# Machine-learning estimates for known or invented materials

1. rubidium zinc chloride RbZn5Cl11 (C2/m), vacancy-mediated rubidium self-diffusion, ion charge: 1, path: the easiest: ML-HSE06 on a learned potential's paths migration barrier Em 0.89 eV
2. interface of MgSeTe (Te content 62.5%) with InAlAs (In content 81.25%) (substrate: CdS0.3125Se0.6875(110)): ML-HSE06 + spin-orbit coupling (remark: this method failed a lab check) conduction band offset ΔEc (positive if lower in the first layer) -1.32 eV
3. a-Sb–Te–Se (44 at.% Sb, 25 at.% Te and 31 at.% Se): ML-r²SCAN+rVV10 (remark: a learned potential made the glass) formation energy per atom -0.08 eV atom⁻¹
4. bilayer BaSbSe2F: ML-r²SCAN+rVV10 (remark: this method failed a lab check) work of separation 0.332 J/m2
5. Rh (Fm-3m), dilute solid solution of silicon: ML-DFT (r2SCAN) E_sol relative to the pure solute element -1.57 eV
6. strontium magnesium tungsten oxide Sr2MgWO6 (P21/c), (010)-oriented surface: ML-DFT (r2SCAN) IP 6.13 eV
7. Ba2ZnAs2(010) on a Zr3GeO8(001) substrate: ML-r²SCAN+rVV10 (remark: this method failed a lab check) work of separation 0.90 J/m2
8. BaCaMgSbAs (Cmc21), K on Ba's site, in the growth that favours it most: ML-r²SCAN+rVV10 with HSE06 band edges (remark: further charges may be stable) defect formation energy E^f for a mid-gap Fermi level 0.32 eV
9. intermetallic Mg3In2 (P4/mbm): ML-DFT (r2SCAN) average linear thermal expansion coefficient at room temperature 21.1 ppm/K
10. a-Ga–Ge–S (18 at.% Ga, 11 at.% Ge and 71 at.% S): ML-r²SCAN+rVV10 (remark: a learned potential made the glass) formation energy per atom -0.34 eV atom⁻¹
11. barium indium nitride Ba3In3N5 (P-1), (010)-oriented surface: ML-DFT (r2SCAN) surface energy per unit area 0.68 J/m2
12. InB3P4 (I-42m), selenium dopant on a phosphorus site: ML-hybrid DFT (HSE06) (remark: further charges may be stable) charge-state transition level (+/0) referenced to the VBM 1.49 eV